Estimates from a network trained on simulations (not calculations)

## amorphous Zr56Ti28Ta16 oxide
ML-r2SCAN+rVV10 results
remark: a learned potential made the glass
ΔEf: -3.46 eV per atom

## ZnWGeOx glass (Zn:W:Ge = 61:21:18)
ML-r2SCAN+rVV10 results
remark: a learned potential made the glass
ΔEf: -1.84 eV per atom

## ZnGaGeOx glass (Zn:Ga:Ge = 50:26:24)
ML-r2SCAN+rVV10 results
remark: a learned potential made the glass
ΔEf: -1.74 eV per atom

## amorphous Hf76Al13Si11 oxynitride with 6% N
ML-r2SCAN+rVV10 results
remark: a learned potential made the glass
ΔEf: -3.45 eV per atom